Machine-learning estimates, not calculations

Calculations on Nb₂GaC(0001) grown on MgRh₂O₄(111) with ML-predicted r2SCAN+rVV10 (remark: this method failed a lab check: work of separation) yield a work of separation of 4.13 J/m².

Calculations on Cu₂CdGeTe₄(110) grown on CsAu(110) with ML-predicted r2SCAN+rVV10 yield a work of separation of 0.78 J/m².

With ML-predicted r2SCAN+rVV10, we obtain for Pd(111) on ThO2(110) (fluorite structure) (remark: this method failed a lab check: a work of adhesion's change between two substrates) a work of separation of 1.38 J/m².

Calculations on TaAs(001) grown on Zr₃AlN(021) with ML-predicted r2SCAN+rVV10 yield a work of separation of 4.25 J/m².

Calculations on P21/c Ba2TiO4(001) on I4/mmm Cs2HgO2(110) with ML-predicted r2SCAN+rVV10 yield a work of separation of 0.64 J/m².

With ML-predicted r2SCAN+rVV10, we obtain for ThP(100) grown on BaZrN₂(001) (remark: this method failed a lab check: work of separation) a work of separation of 1.47 J/m².

With ML-predicted r2SCAN+rVV10, we obtain for ZrTe₂(0001) grown on AlAs(110) (remark: this method failed a lab check: work of separation) a work of separation of 0.2 J/m².

With ML-predicted r2SCAN+rVV10, we obtain for Fm-3m ZrC(100) on P6/mmm VB2(10-12) a work of separation of 2.82 J/m².

With ML-predicted r2SCAN+rVV10, we obtain for Mn₃Ga(001) grown on LiZn(100) a work of separation of 2.21 J/m².

Calculations on a film of Al(001) on baddeleyite-structured HfO₂(001) with ML-predicted r2SCAN+rVV10 (remark: this method failed a lab check: a work of adhesion's change between two substrates) yield a work of separation of 1.28 J/m².

With ML-predicted r2SCAN+rVV10, we obtain for I41/amd YSi2(001) on C2/m Pt3Si(11-1) a work of separation of 3.65 J/m².

With ML-predicted r2SCAN+rVV10, we obtain for ThNi₂(10-10) grown on Sb₂S₃(101) (remark: this method failed a lab check: work of separation) a work of separation of 2.58 J/m².